Estimates for ideal, clean interfaces

Within surrogate r2SCAN+rVV10, a film of rhombohedral PdCoO2(01-12) on tetragonal CuAu(001) is found to have an interfacial work of separation of 2.4 J m⁻².

Within surrogate r2SCAN+rVV10, a film of cubic trivanadium silicide (110) on tetragonal InGaSb2(001) [zincblende (100)] (remark: this method failed a lab check: work of separation) is found to have an interfacial work of separation of 3 J m⁻².

Within surrogate r2SCAN+rVV10, a film of orthorhombic ditungsten carbide (010) on titanium dioxide (101) (I41/amd) (remark: this method failed a lab check: work of separation) is found to have an interfacial work of separation of 2.4 J m⁻².

a film of hexagonal tungsten diboride (0001) on cubic Sr3SnO(100) was studied in surrogate r2SCAN+rVV10, where its interfacial work of separation equals 2.2 J m⁻².

Within surrogate r2SCAN+rVV10, a film of hexagonal gallium nitride (10-10) on cubic indium arsenide (100) is found to have an interfacial work of separation of 1 J m⁻².

a film of cubic YPt3(100) on tetragonal niobium phosphide (001) was studied in surrogate r2SCAN+rVV10, where its interfacial work of separation equals 4.8 J m⁻².

Within surrogate r2SCAN+rVV10, P63/mmc Os(0001) on P21/m TaSe3(001) is found to have an interfacial work of separation of 2 J m⁻².

a film of cubic ZrMo2(110) on cubic zinc diselenide (110) was studied in surrogate r2SCAN+rVV10 (remark: this method failed a lab check: work of separation), where its interfacial work of separation equals 3.7 J m⁻².

a film of cubic Pd13Te3(100) on tetragonal titanium hydride (112) was studied in surrogate r2SCAN+rVV10, where its interfacial work of separation equals 2.9 J m⁻².

a film of cubic nickel(100) on hexagonal molybdenum diselenide (0001) was studied in surrogate r2SCAN+rVV10 (remark: this method failed a lab check: work of separation), where its interfacial work of separation equals 1.5 J m⁻².

Within surrogate r2SCAN+rVV10, a film of tetragonal AlInP2(100) [zincblende (110)] on orthorhombic Sr2In2O5(100) is found to have an interfacial work of separation of 2.9 J m⁻².

a film of rhombohedral titanium(III) oxide (11-20) on cubic iridium(100) was studied in surrogate r2SCAN+rVV10, where its interfacial work of separation equals 3.1 J m⁻².

Within surrogate r2SCAN+rVV10, a film of orthorhombic Ti6Ge5(110) on cubic LaRh2(111) is found to have an interfacial work of separation of 3.2 J m⁻².

Within surrogate r2SCAN+rVV10, a film of tetragonal iridium oxide (110) on hafnium oxide (100) (Pca21) (remark: this method failed a lab check: work of separation) is found to have an interfacial work of separation of 2.2 J m⁻².

a film of cubic PrHg(110) on cubic silver chloride (110) was studied in surrogate r2SCAN+rVV10 (remark: this method failed a lab check: work of separation), where its interfacial work of separation equals 1.9 J m⁻².

a film of potassium(110) on Ta-terminated tungsten carbide-structured tantalum nitride (10−12) was studied in surrogate r2SCAN+rVV10 (remark: this method has passed no lab check, and failed one on pairs that react), where its interfacial work of separation equals 1.2 J m⁻².

a film of calcium(111) on dimolybdenum nitride (100) was studied in surrogate r2SCAN+rVV10 (remark: this method has passed no lab check, and failed one on pairs that react), where its interfacial work of separation equals 2.1 J m⁻².

Within surrogate r2SCAN+rVV10, F-43m GaSb(110) on Pm-3m LaAlO3(110) is found to have an interfacial work of separation of 0.6 J m⁻².

a film of rhombohedral cesium dichloroiodide (10-11) on tetragonal hafnium silicate (110) was studied in surrogate r2SCAN+rVV10, where its interfacial work of separation equals 0.5 J m⁻².

Within surrogate r2SCAN+rVV10, a film of tetragonal tungsten disilicide (001) on tetragonal MnIr(112) is found to have an interfacial work of separation of 4.1 J m⁻².

Within surrogate r2SCAN+rVV10, P4/mmm CuAu(101) on P63/mmc Mg(0001) is found to have an interfacial work of separation of 2.3 J m⁻².

Pm-3m ScPd3(111) on Pnma LaBO3(011) was studied in surrogate r2SCAN+rVV10 (remark: this method failed a lab check: work of separation), where its interfacial work of separation equals 1.5 J m⁻².

a film of Al3Sc(111) on ZrO2-terminated barium zirconate (001) was studied in surrogate r2SCAN+rVV10 (remark: this method failed a lab check: a work of adhesion's change between two substrates), where its interfacial work of separation equals 1.1 J m⁻².

Within surrogate r2SCAN+rVV10, I41/amd GdVO4(100) on P-3m1 Tm2O2S(0001) is found to have an interfacial work of separation of 1.2 J m⁻².